| formula | functional | band offset VBM(film) − VBM(substrate) [eV] |
|---|---|---|
| P-1 HfZrO4(001) [baddeleyite (001)] on F-43m LuNiSb(110) | ML-r2SCAN+rVV10 with HSE06 band edges | -4.27 |